Estimates, from a fitted model

compound | ML-estimated Debye temperature Θ_D [kelvins]
Dy-Cu-In compound DyCu₄In | 310
TiBi2 | 205
Fe0.6Co0.4Pt | 305
V₄GePd | 434
Ti₂SiCo | 464
Li-Tl-Cu compound LiTlCu₄ | 249
europium oxide (EuO₄) | 302
F₂ | 157